Approximate values: calculated results with some random noise added.

If you need the migration barrier in all three dimensions for gallium interstitial migration in bixbyite yttrium sesquioxide (No. 206, q = +1), approximate r2SCAN gives about 0.30 eV.
The approximate r2SCAN result for the energy barrier for migration within the (0 0 1) plane of Vac_Si-mediated P_Si diffusion in 4H-carborundum (No. 186, q = -2, unpaired electrons: 1) is 3.9 eV.
As for ruthenium interstitial migration in bulk 2H-moly disulfide (No. 194, q = 0) (remark: At the highest saddle the closed shell isn't the lowest electronic state; If the spin changes on the way, to 2 unpaired electrons, the barrier in r2SCAN could be as low as 0.87 eV; If the spin changes on the way, to 2 unpaired electrons, the barrier in HSE06 could be as low as 0.78 eV), the energy barrier for migration within the (0 0 1) plane with approximate HSE06 comes out at about 1.4 eV.
For Vac_O-mediated Cl_O diffusion in tetragonal tin(II) oxide (No. 129, q = +1), we find the approximate r2SCAN energy barrier for migration within the (0 0 1) plane to be about 1.5 eV.
Density functional theory with approximate HSE06 puts the migration barrier in all three dimensions for fluorine interstitial migration in zinc-blende cadmium(II) telluride (No. 216, q = -1) at about 1.26 eV.
This section concerns O migration by the interstitial mechanism in CaF2 (Fm-3m, fluorite-type, charge 0), whose migration barrier in all three dimensions in approximate HSE06 is 0.58 eV.
Evaluating the energy barrier for migration within the (0 0 1) plane for Vac_Al-mediated Ge_Al diffusion in corundum aluminum(III) oxide (No. 167, q = -2) with approximate HSE06 gives about 2.30 eV.
In approximate r2SCAN, the migration barrier in all three dimensions associated with potassium interstitial migration in zinc-blende gallium monophosphide (No. 216, q = +1) is about 1.25 eV.
Note on Al migration by the interstitial mechanism in HfO2 (P21/c, monoclinic, charge +3): energy barrier for migration within the (1 0 0) plane with approximate HSE06 is about 2.50 eV.
For the migration barrier in all three dimensions of palladium interstitial migration in bixbyite scandium sesquioxide (No. 206, q = +2, unpaired electrons: 2) (remark: If the spin changes on the way, to 0 unpaired electrons, the barrier in r2SCAN could be as low as 1.37 eV; If the spin changes on the way, to 0 unpaired electrons, the barrier in HSE06 could be as low as 1.28 eV), approximate r2SCAN yields 2.22 eV.
